Properties predicted by machine learning for materials that may not exist (not first-principles results).

Crystal; Symmetry; Functional; ρ(300 K) [μΩ-cm]
hexagonal Nb4As3Se; P-6m2; ML-r2SCAN; 33
orthorhombic In2Cu9Au; Immm; ML-r2SCAN; 6
PtTe; I41/amd; ML-PBEsol with spin–orbit coupling; 25
cubic Sr3Ca2Ag8Sn5Au12; F-43m; ML-r2SCAN; 52